Output of a DFT surrogate for possibly hypothetical materials (not first-principles results)

Calculations on Al3Sc(111) on NaCl(001) (rock salt structure) with ML-r2SCAN+rVV10 with HSE06 band edges yield an electron barrier height of 2.80 eV. Calculations on La21In7Ni4B4O32 in P1 with ML-HSE06 yield an ion-clamped dielectric constant of 6.70. With ML-r2SCAN+rVV10, we obtain for the RuO2(110)–single-layer SnO interface an unrelaxed work of separation W_sep of 1.58 J/m². With ML-RPBE, we obtain for a (113) slab of In3Ni8 in C2/m a DFT (RPBE) adsorption energy for H* of -0.56 eV.